Machine-learning estimates (not calculations)

ML-RPBE predicts that the (112) surface of CaNi2P2 (I4/mmm) has a ΔE_ads(OOH) at the RPBE level of 2.8 eV.

ML-HSE06 predicts that Cl7F6K4PaSi (10-1) (C2/c, #15) (from the bulk band edges) has an E_vac − E_VBM of 7.7 eV.

ML-r²SCAN gives the (001) surface of Sc2MoC3 (C2/m) an E_vac − E_F of 2.8 eV.

ML-r2SCAN+rVV10 gives K2LiSe4V (P-43m, #215) a formation enthalpy of -1.2 eV atom⁻¹.

ML-r2SCAN+rVV10 gives FeTaO4 (P21/c) (remark: without LO-TO splitting) a highest optical phonon frequency at Γ of 854 cm⁻¹.

ML-r²SCAN gives BaCd4NiO8Pb2 (111) (I4/mmm, #139) a surface energy per unit area of 0.5 J m-2.

ML-r²SCAN gives a neutral Pd vacancy in YPd3 (Pbcm) (Pd-rich) a defect formation energy of 1.3 eV.

ML-HSE06 + SOC gives CdS0.4375Se0.5625/Al0.0625Ga0.9375Sb on GaSb(001) (remark: this method failed a lab check) an E_c(Al0.0625Ga0.9375Sb) - E_c(CdS0.4375Se0.5625) of 0.6 eV.